Learned estimates of DFT results for known or invented materials (not simulated directly):

compound  space group  system  method  remark  result
Cu2TiSe3  C2/m  Mg on Cu's site, in the growth that favours it most  ML-r2SCAN with HSE06 band edges  further charges may be stable  formation energy with Fermi level in mid gap 0.9 eV
orthorhombic Cd₂Cl₆Ru  Pnnm  H interstitial  an ML model of the study of a defect (r2SCAN+rVV10, against HSE06's band edges)  further charges may be stable  defect's formation energy in mid-gap, under the growth that favours it 1.9 eV
orthorhombic HgS₂Sr  Pmc2₁  substitutional Nd impurity at the Hg site, growth conditions giving the lowest defect formation energy  ML-r2SCAN+rVV10 with HSE06 band edges  further charges may be stable  formation energy with Fermi level in mid gap 0.8 eV
cubic Rb₂Te  Fm3̄m  Te interstitial, growth conditions giving the lowest defect formation energy  ML-r2SCAN+rVV10 with HSE06 band edges  further charges may be stable  formation energy with Fermi level in mid gap 1.0 eV
monoclinic BaF₂O₅TeW  P2₁/c  substitutional Ga impurity at the Te site, growth conditions giving the lowest defect formation energy  ML-r2SCAN with HSE06 band edges  further charges may be stable  formation energy with Fermi level in mid gap 1.9 eV
orthorhombic Al₂Ca₂Hf₂O₉  Pbcn  substitutional K impurity at the Ca site, growth conditions giving the lowest defect formation energy  ML-r2SCAN with HSE06 band edges  further charges may be stable  formation energy with Fermi level in mid gap 0.1 eV
Y2Zr2O5Se2  I4/mmm  Zr vacancy, in the growth that favours it most  ML-r2SCAN with HSE06 band edges  further charges may be stable  formation energy with Fermi level in mid gap 3.4 eV
C7H13FeNO9  P-1  interstitial Li  an ML model of the study of a defect (r2SCAN, against HSE06's band edges, with one trapped carrier's self-interaction removed)  further charges may be stable  defect's formation energy in mid-gap, under the growth that favours it 1.7 eV